Surrogate-model predictions

* polar orthorhombic HfO2, extra, interstitial iron atom paired with interstitial oxygen: ML-HSE06 fixed-charge binding energy for Fe_i(+1) + O_i(-2) → Fe_i–O_i(-1) 0.72 eV
* 4H-SiC, complex of Be at a Si site and substitutional Sb on the C sublattice: ML-predicted HSE06 reaction energy gain for Be_Si(0) + Sb_C(+1) → Be_Si–Sb_C(+1) 2.77 eV
* cubic CdTe, complex of the Zr-on-Cd substitution and an extra C atom between lattice sites at nearest-neighbour separation: surrogate HSE06 binding energy (Fermi level at mid-gap) 0.42 eV
* wurtzite GaN (space group P63mc), Re replacing a Ga atom beside Mn substituting for Ga: ML-HSE06 Fermi-level-dependent binding energy at the conduction band's bottom 0.27 eV
* crystalline InGaZnO4, with Ga and Zn ordered in rows, Al on Zn's site next to interstitial In: surrogate HSE06 binding energy associated with Al_Zn(+1) + In_i(+1) + 2 e⁻ → Al_Zn–In_i(0) -0.29 eV
* β-Ga2O3, C_O substitution next to a Sr_Ga substitution: ML-estimated HSE06 energy lowering upon pairing, C_O(+2) + Sr_Ga(-1) → C_O–Sr_Ga(+1) 1.28 eV
* wurtzite ZnO, Cu_i interstitial beside a Ti_Zn substitution: estimated HSE06 binding energy (positive if they attract) (between neutral defects) -0.13 eV
* monoclinic ZrO2, P replacing an O atom beside an I atom occupying an O site: ML-HSE06 binding energy (positive if they attract) (I_O(+1) + P_O(+5) → I_O–P_O(+6)) 0.13 eV